| Formula | Symmetry | Theory | Result |
|---|---|---|---|
| BaMgAlSn2 | I-4m2, #119 | ML-DFT-r2SCAN | lowest-energy plasmon 11.4 eV |
| Sc2MnPd5Ge2 | P4/mbm, #127 | ML-DFT-r2SCAN | ν 0.361 |